Approximate values from a learned model for real and hypothetical materials

MgBeSn2As4 in I-4 by ML-r2SCAN and r2SCAN+rVV10 => ε_inf 11.0
Li3Ag3As2 in R-3m by ML-r2SCAN+rVV10 => shear modulus G 24.6 GPa
hexagonal NbSe2(0001) contact on rhombohedral YOF(0001) by ML-r2SCAN+rVV10 with HSE06 band edges (remark: this method failed a lab check) => n-type SBH 4.90 eV
amorphous Fe44B27Zr13Nb16 by ML-r2SCAN (remark: a learned potential made the glass) => mass density ρm 7.21 g/cc
In0.875Ga0.125As0.375P0.625/Cd0.375Mg0.625S on InP(110) by ML-HSE06+SOC (remark: this method failed a lab check) => ΔEc (Cd0.375Mg0.625S relative to In0.875Ga0.125As0.375P0.625) 0.46 eV
amorphous Zr51B31Mg7W11 by ML-r2SCAN (remark: a learned potential made the glass) => mass density ρm 7.05 g/cc
CrN6H18I7 in C2/m, interstitial N by ML-r2SCAN with HSE06 band edges (remark: further charges may be stable) => (0/+1) charge transition level above the VBM 0.82 eV
Rb3Hf2TaPo3NO11 in P-4m2, (112) surface by ML-r2SCAN => surface energy γ 0.58 J/m²
amorphous Y79Zn21 oxide by ML-r2SCAN with HSE06's shift (remark: a learned potential made the glass; this method failed a lab check) => estimated optical band gap Eg from the Tauc plot 4.55 eV
rhombohedral MgCN2(01-12)/hexagonal InGaO3(0001) interface by ML-r2SCAN+rVV10 with HSE06 band edges => ΔEv (MgCN2 relative to InGaO3) 1.63 eV
Li7Ta21NbOs28W3 in C2 by ML-r2SCAN => estimated band-gap energy 0.00 eV
Ag2CuO(CO3) in P-1 by ML-r2SCAN+rVV10 => estimated band-gap energy 0.76 eV
YLa3N4 in Ima2 by ML-r2SCAN => ε_inf 8.2
AgGaSO in Cc, As on S's site by ML-HSE06 (remark: further charges may be stable) => (−1/0) charge transition level above the VBM 1.25 eV
KSmP2S7 in P2_1/c, Sm antisite on the S site, in the growth that favours it most by ML-r2SCAN+rVV10 with HSE06 band edges (remark: further charges may be stable) => ΔHf (EF = E_VBM + Eg/2) 3.53 eV
Li6OsP4 in P4_2/nmc by ML-r2SCAN => estimated band-gap energy 0.00 eV
Sc0.5Si0.5O1.75 glass by ML-r2SCAN (remark: a learned potential made the glass) => dielectric constant κ (static) 9.8
AlxGa1−xP (x = 0.5625)/AlAs1−xPx (x = 0.875) heterojunction, coherently strained to (001)-oriented GaAs0.1875P0.8125 by ML-HSE06+SOC (remark: this method failed a lab check) => ΔEv (Al0.5625Ga0.4375P relative to AlAs0.125P0.875) 0.18 eV
Ag22Hf10S63Te5 glass by ML-r2SCAN+rVV10 (remark: a learned potential made the glass) => Young's modulus E 34.2 GPa
Na4HfZr7N12 in C2/m by ML-r2SCAN => valence-band hole effective mass 0.85 m₀
Zn3Cd3Te2Se2O2 in P-3m1 by ML-r2SCAN+rVV10 (remark: without LO-TO splitting) => highest phonon wavenumber at q = 0 (without LO–TO splitting) 492 cm⁻¹
HfSc on amorphous ZrO2 with 7 O/nm² between them by ML-r2SCAN (remark: a learned potential made the glass; this method failed a lab check) => effective work function of the metal on the dielectric 3.51 eV
C9H9Cl2PO in P-1 by ML-r2SCAN+rVV10 => bulk modulus B 10.7 GPa
Os(0001)/MgAl2O4(001) (spinel type) stack by ML-r2SCAN+rVV10 (remark: this method failed a lab check) => W_sep 0.87 J/m²
Ba2Mg3Sn4 in C2/m by ML-r2SCAN => bare plasma frequency ωpl 1.87 eV
As7Ge19Sb21Se53 glass by ML-r2SCAN+rVV10 (remark: a learned potential made the glass) => per-atom formation energy -0.13 eV per atom
Bi0.47Te0.43Ga0.1O1.715 glass by ML-r2SCAN+rVV10 (remark: a learned potential made the glass) => mass density ρm 6.96 g/cc
Ge10Se46Te44 glass by ML-r2SCAN with HSE06's shift (remark: a learned potential made the glass; this method failed a lab check) => estimated optical band gap Eg from the Tauc plot 0.87 eV
alpha-BaCu2S2 by ML-HSE06 => ε_inf 7.00
BaBiGaO4 in P2_12_12_1, Zn at the Ga position by ML-r2SCAN with HSE06 band edges (remark: further charges may be stable) => (−1/0) charge transition level above the VBM 1.15 eV
Li2P3 in C2/m, interstitial Li, in the growth that favours it most by ML-r2SCAN+rVV10 with HSE06 band edges (remark: further charges may be stable) => ΔHf (EF = E_VBM + Eg/2) 0.75 eV
cubic MnS(100) on a tetragonal Ba2CaWO6(112) substrate by ML-r2SCAN+rVV10 (remark: this method failed a lab check) => W_sep 1.10 J/m²